Machine-learned estimates follow: all values approximate what the named method would give, and none is a calculation or measurement. Some random noise has been added.

For the first-neighbour pair formed by a single N interstitial and substitutional Sc on the Si site in Si, the surrogate HSE06 defect-pair binding energy (all species neutral, positive for attraction) is 2.35 eV.
Estimated complex binding energy (sum of the two neutral formation energies minus that of the neutral pair) for Cr substituting for Hf as a nearest neighbour of Mo occupying one Hf site in polar orthorhombic HfO2 (surrogate HSE06): 0.98 eV.
In surrogate r2SCAN, the work of separation (relaxed, with the impurity staying on whichever surface gives the lower energy) associated with an overlayer of Sn(100) on Mo2N(100) (anti-anatase structure) with 7.9 B atoms per square nanometre at the buried interface (remark: not checked against measurements) is 1.0 J/m2.
In this work, the association energy (energy released on pairing, with all species neutral) for SiGe (F-43m) with Ag on the Ge sublattice sitting right next to Sr substituting for Si at the surrogate HSE06 level is 2.0 eV.
The predicted interface segregation energy (referenced to the dopant inside the semiconductor, negative if the best interface site attracts it) for the Cu_i defect at the interface of VPd3 (relaxed from COD 2311010) on SiGe(001) (remark: an idealized interface), using surrogate r2SCAN, is -2.06 eV.
Surrogate r2SCAN interfacial work of separation (both surfaces relaxed, impurity retained by the one that binds it more strongly) for Pt-ended PtCoO2(0001) (delafossite structure) coated with Fe(110), with 1.5e15 atoms/cm² of C at the boundary (remark: not checked against measurements): 3.83 J/m2.
In the surrogate r2SCAN+rVV10 description of Pd2Si(10-11) (Fe2P structure) coated with Pb(001), with 3.5e14 atoms/cm² of Ti at the boundary (remark: this method has passed no lab check, and failed one on pairs that react), the relaxed work of separation (impurity left on the energetically preferred surface) is 1.8 J/m².
The surrogate HSE06 result for the pair binding energy (neutral charge states, negative if unbound) of the P_Si substitutional defect as a nearest neighbour of one Ti atom in an interstitial position in hafnon, HfSiO4 is about 0.7 eV.
In the surrogate HSE06 description of Pt at a site normally held by Si and one Sc atom in place of a host Si atom side by side in SiGe, the pair stabilization energy (energy saved by combining two neutral defects into a neutral complex) is 0.7 eV.
The value we adopt for the surrogate r2SCAN relaxed separation work (lower of the values for leaving the impurity on the film or on the substrate) of Ni(111)/ZrO2(100) (polar orthorhombic hafnia structure) with H at 2/3 monolayer coverage between film and substrate (remark: not checked against measurements) is about 0.1 J/m2.
The table lists the surrogate HSE06 interstitial-to-cluster binding energy for a single Au interstitial attached to the dopant-decorated vacancy Sb4V in Si (remark: all defects neutral) as about 2.6 eV.
System: the CuPd(110)/anti-anatase-type Mo2N(001) stack with a sheet density of 6.9e14 F atoms per cm² between the layers (remark: this method has passed no lab check, and failed one on pairs that react); functional: surrogate r2SCAN+rVV10; relaxed work of separation: 1.41 J/m².
According to surrogate r2SCAN, the relaxed adhesion energy (work per area to split the interface, minimized over which surface keeps the impurity) for a film of Zn(0001) on Al-ended 211 MAX-type Ti2AlC(0001) with N at an areal density of 5.3 nm^-2 at the interface (remark: not checked against measurements) equals 0.67 J/m².
Question: For an interstitial Ag atom where ReSi (relaxed from COD 4124670) meets SiGe(001) (remark: an idealized interface), what is the segregation energy per dopant atom in surrogate r2SCAN? Answer: -2.2 eV.
